Values estimated by a neural network for known or invented materials (not calculations).

compound	functional	remark	density [g cm⁻³]
aluminum tantalum oxide glass (Ta/(Al+Ta) = 0.46)	ML-r2SCAN+rVV10	a learned potential made the glass	5.82
amorphous Si83Mg17 oxynitride with 52% N	ML-r2SCAN+rVV10	a learned potential made the glass	2.81
SiBON glass (32.1 at.% Si, 6.1 at.% B, 39 at.% O and 22.9 at.% N)	ML-r2SCAN+rVV10	a learned potential made the glass	2.46
lanthanum silicon barium oxide glass (Si/(La+Si+Ba) = 0.24, Ba/(La+Si+Ba) = 0.1)	ML-r2SCAN+rVV10	a learned potential made the glass	5.51
tin zinc indium zirconium oxide glass (Zn/(Sn+Zn+In+Zr) = 0.34, In/(Sn+Zn+In+Zr) = 0.12, Zr/(Sn+Zn+In+Zr) = 0.06)	ML-r2SCAN+rVV10	a learned potential made the glass	6.33
amorphous Sb19Ge10S59Ta12	ML-r2SCAN+rVV10	a learned potential made the glass	4.25
non-crystalline Zr–Ni–Mo (48 at.% Zr, 43 at.% Ni and 9 at.% Mo)	ML-r2SCAN	a learned potential made the glass	7.71
zinc tin germanium tungsten oxide glass (Sn/(Zn+Sn+Ge+W) = 0.24, Ge/(Zn+Sn+Ge+W) = 0.23, W/(Zn+Sn+Ge+W) = 0.23)	ML-r2SCAN+rVV10	a learned potential made the glass	5.79
amorphous In47Sn25Ge22W6 oxide	ML-r2SCAN+rVV10	a learned potential made the glass	6.30
aluminum zirconium oxide glass (Zr/(Al+Zr) = 0.35)	ML-r2SCAN+rVV10	a learned potential made the glass	4.13
tantalum strontium silicon oxide glass (Sr/(Ta+Sr+Si) = 0.38, Si/(Ta+Sr+Si) = 0.15)	ML-r2SCAN+rVV10	a learned potential made the glass	6.01
amorphous Fe55Si39B6 oxynitride with 50% N	ML-r2SCAN+rVV10	a learned potential made the glass	3.96